Formula; Space group; Theory; ħω_p [eV]
tetragonal LaThRu6C5; P4/mbm, No. 127; ML-r2SCAN; 3.18